# Output of a DFT surrogate for possibly hypothetical materials

ML-DFT-r2SCAN predicts that Zr2ZnIn16Pt4Au2 [R3m, no. 160] has an intraband plasma frequency of 3.71 eV.